trigonal Nb1 Ti3 Zn8 [P3m1] by ML-r²SCAN -> estimated E_gap 0.00 eV
monoclinic Ca1 Cu1 Nb2 O7 [P2/c] by ML-r2SCAN+U -> estimated E_gap 2.11 eV